Learned estimates of DFT results for possibly hypothetical materials (not calculations).

1. La3Au2Zn2As4 (P-3m1): ML-r2SCAN least unscreened plasma energy over polarisations 1.32 eV
2. La6PTe3Bi2 (Amm2): ML-r2SCAN+rVV10 least unscreened plasma energy over polarisations 2.10 eV
3. TiV2W3B4 (Amm2): ML-r2SCAN least unscreened plasma energy over polarisations 3.55 eV
4. YAg2Zn2 (P4/nmm): ML-r2SCAN least unscreened plasma energy over polarisations 4.98 eV
5. AuCa2Zn3 (P4/mmm): ML-r2SCAN least unscreened plasma energy over polarisations 5.15 eV
6. CaY2Ni (Cmcm): ML-r2SCAN least unscreened plasma energy over polarisations 1.90 eV
7. DyMn2Si2 (I4/mmm): ML-r2SCAN least unscreened plasma energy over polarisations 2.75 eV
8. ScZn4Ga2 (Cmmm): ML-r2SCAN least unscreened plasma energy over polarisations 5.47 eV
9. YBiS (P6_3/mcm): ML-r2SCAN+rVV10 least unscreened plasma energy over polarisations 0.82 eV
10. TiGa3Cu (C2/m): ML-r2SCAN least unscreened plasma energy over polarisations 3.05 eV
11. La3NbNi3Ag4 (P-31m): ML-r2SCAN least unscreened plasma energy over polarisations 2.35 eV
12. LaIn5Al (P4/mmm): ML-r2SCAN least unscreened plasma energy over polarisations 5.65 eV
13. ZrScSi4Pt4 (P4/nmm): ML-r2SCAN least unscreened plasma energy over polarisations 2.62 eV
14. BiPtZn11 (C2/m): ML-r2SCAN least unscreened plasma energy over polarisations 4.65 eV
15. Ho3AlInS4 (C2/m): ML-r2SCAN least unscreened plasma energy over polarisations 1.08 eV
16. Sn3Fe2Ga9 (Immm): ML-r2SCAN least unscreened plasma energy over polarisations 3.03 eV
17. La6BiSe5 (C2/m): ML-r2SCAN+rVV10 least unscreened plasma energy over polarisations 3.52 eV
18. Mo3CoPt2C2 (P3m1): ML-r2SCAN least unscreened plasma energy over polarisations 2.48 eV
19. MgCo2ZnIn4 (Pnnm): ML-r2SCAN least unscreened plasma energy over polarisations 1.98 eV
20. Y10Sn4N3 (I4/mmm): ML-r2SCAN least unscreened plasma energy over polarisations 1.91 eV
21. Ti3Te8In3 (C2/m): ML-r2SCAN least unscreened plasma energy over polarisations 0.79 eV
22. Fe2AlCo (P-1): ML-r2SCAN least unscreened plasma energy over polarisations 5.12 eV
23. Zr4Fe3Ir (Pmmm): ML-r2SCAN least unscreened plasma energy over polarisations 4.05 eV
24. Ba2AgAl (P2_1/m): ML-r2SCAN least unscreened plasma energy over polarisations 1.21 eV